{"compound": "In0.8125Al0.1875As0.25P0.75/Ge, coherently strained to (110)-oriented Ge", "method": "ML-HSE06 with spin–orbit coupling", "remark": "this method failed a lab check", "electron barrier from the first layer into the second [eV]": -0.05}
{"compound": "GaAs/In0.25Al0.6875Ga0.0625P, coherently strained to (001)-oriented GaAs", "method": "ML-HSE06 with spin–orbit coupling", "remark": "this method failed a lab check", "electron barrier from the first layer into the second [eV]": -0.06}
{"compound": "InP0.75Sb0.25/InAs0.875P0.125, coherently strained to (001)-oriented InP", "method": "ML-HSE06 with spin–orbit coupling", "remark": "this method failed a lab check", "electron barrier from the first layer into the second [eV]": -0.33}
{"compound": "In0.3125Ga0.6875As0.9375P0.0625/Al0.5625Ga0.4375As0.4375Sb0.5625, coherently strained to (001)-oriented InP", "method": "ML-HSE06 with spin–orbit coupling", "remark": "this method failed a lab check", "electron barrier from the first layer into the second [eV]": 0.97}
{"compound": "In0.25Ga0.75As/Al0.125Ga0.875As0.8125P0.1875, coherently strained to (001)-oriented GaAs", "method": "ML-HSE06 with spin–orbit coupling", "remark": "this method failed a lab check", "electron barrier from the first layer into the second [eV]": 0.42}
{"compound": "In0.25Al0.75As/In0.375Al0.625As0.8125Sb0.1875 on In0.3375Al0.6625As(110)", "method": "ML-HSE06 with spin–orbit coupling", "remark": "this method failed a lab check", "electron barrier from the first layer into the second [eV]": -0.12}
{"compound": "In0.5Ga0.5As0.9375P0.0625/In0.625Al0.375P on InP(001)", "method": "ML-HSE06 with spin–orbit coupling", "remark": "this method failed a lab check", "electron barrier from the first layer into the second [eV]": 0.75}
{"compound": "HgTe/MgSe on Zn0.125Cd0.875Se(001)", "method": "ML-HSE06 with spin–orbit coupling", "remark": "this method failed a lab check", "electron barrier from the first layer into the second [eV]": 1.32}